Within ML-r2SCAN with HSE06's shift, non-crystalline HfO2-SiO2-ZrO2 (molar ratio 61:23:16) (remark: a learned potential made the glass; this method failed a lab check) is found to have a predicted optical band gap Eg from the Tauc plot of 5.52 eV.

non-crystalline CaO-SiO2-B2O3 (molar ratio 49.2:39.1:11.7) was studied in ML-r2SCAN with HSE06's shift (remark: a learned potential made the glass; this method failed a lab check), where its predicted optical band gap Eg from the Tauc plot equals 6.43 eV.

Within ML-r2SCAN with HSE06's shift, amorphous Zn29S60Te11 (remark: a learned potential made the glass; this method failed a lab check) is found to have a predicted optical band gap Eg from the Tauc plot of 1.60 eV.

Within ML-r2SCAN with HSE06's shift, amorphous Ta55Pb28Bi17 oxide (remark: a learned potential made the glass; this method failed a lab check) is found to have a predicted optical band gap Eg from the Tauc plot of 4.00 eV.